Crystal	Symmetry	Case	Theory	Remark	Result
Re(0001) in contact with SnO2(100) (rutile structure)	-	-	ML-r2SCAN+rVV10 with HSE06 band edges	-	electron barrier -0.19 eV
CuAu(101) in contact with OsB2(210) (ruthenium diboride structure)	-	-	ML-r2SCAN+rVV10	this method failed a lab check	work of separation 2.65 J/m²
a-Ta17.1La7.3Si7.3O68.3	-	-	ML-r2SCAN meta-GGA	a learned potential made the glass	static dielectric constant 15.3
Ca2Co4Zn2B	I4/mmm	-	ML-r2SCAN meta-GGA	-	formation energy -0.03 eV per atom
GaB3O6	Ibam	-	ML-r2SCAN meta-GGA	-	hole mass 2.75 m_e
Ca2Pt4Ge3	Cmce	-	ML-r2SCAN meta-GGA	-	shear modulus 33.9 GPa
Rb2TeBr4Cl2	Fm-3m	-	ML-HSE06 with spin-orbit coupling where it matters	-	mean electron effective mass 0.40 electron masses
LaSiBO5	P-1	-	ML-r2SCAN meta-GGA	-	formation energy -3.22 eV per atom
amorphous As35Sb8Ga52S5	-	-	ML-r2SCAN+D3	a learned potential made the glass	estimated gap without tail states 1.54 eV
AuTi3S6	R-3	-	ML-r2SCAN+D4	-	formation energy -1.29 eV per atom
amorphous zirconium-niobium-phosphorus alloy (58 at.% Zr, 18 at.% Nb and 24 at.% P)	-	-	ML-r2SCAN meta-GGA	a learned potential made the glass	density 6.49 g/cm³
Sc6CoAl3	P21/m	-	ML-r2SCAN meta-GGA	-	formation energy -0.34 eV per atom
CuMg2InS4	Pmn21	neutral Mg vacancy, Mg-rich	ML-r2SCAN+rVV10	-	formation energy 4.85 eV
(20-3) Y6Zn6N4S7Cl2F2 surface	C2/m	-	ML-r2SCAN meta-GGA	-	surface energy 0.71 J/m²
Co(Sr) alloy at 500 K	-	-	ML-r2SCAN meta-GGA	-	free energy of segregation to grain boundaries -2.00 eV
Cr3CoPt2	Pbcn	-	ML-r2SCAN meta-GGA	-	plasma frequency 2.72 eV
C2H9AgN2O2	P21/c	-	ML-r2SCAN meta-GGA	-	electronic permittivity 2.82
RuAl(110) on NaTaO3(010) (orthorhombic perovskite structure)	-	-	ML-r2SCAN+rVV10	this method failed a lab check	work of separation 0.69 J/m²
Li2TaSbO6	R3	-	ML-HSE06 hybrid DFT	-	estimated band gap 5.05 eV
a-Al20.8Si18.4O46.2N14.6	-	-	ML-r2SCAN meta-GGA	a learned potential made the glass	formation energy -2.50 eV/atom
amorphous Sr29Lu27C22Si22 oxynitride with 32% N	-	-	ML-r2SCAN+rVV10	a learned potential made the glass	Young's modulus 78 GPa
Sc14AgAs4Se4S6	P4/mbm	-	ML-r2SCAN+rVV10	-	estimated band gap 0.00 eV
BiHg2I2	P-1	-	ML-r2SCAN+rVV10	-	formation energy -0.23 eV per atom
Co4SnSe2S3	R-3m	-	ML-r2SCAN meta-GGA	-	shear modulus 59 GPa
Ga2AlVO6	P1	-	ML-r2SCAN and HSE06	-	static dielectric constant 14.3
Mg2Au/ZnSe(001) interface	-	-	ML-r2SCAN with HSE06 band edges	this method failed a lab check	electron barrier 0.62 eV
Pt16Sn15S17	R3	-	ML-r2SCAN meta-GGA	-	static dielectric constant 27.2
ScMnInIrO8	Cmmm	-	ML-r2SCAN+U and HSE06	-	static dielectric constant 24.6
Sr(111) in contact with LaAlO3(11−20) (rhombohedral perovskite structure)	-	-	ML-r2SCAN+rVV10	this method failed a lab check	work of separation 1.03 J/m²
Sr2VIrO6	P1	-	ML-r2SCAN+U	without LO-TO splitting	highest zone-center phonon frequency 770 cm⁻¹
Cs2HgS2	Cmmm	-	ML-r2SCAN+rVV10	-	hole mass 1.75 m_e
(001) Zn4GeS2 surface	Cmcm	-	ML-r2SCAN+rVV10	-	surface energy 0.57 J/m²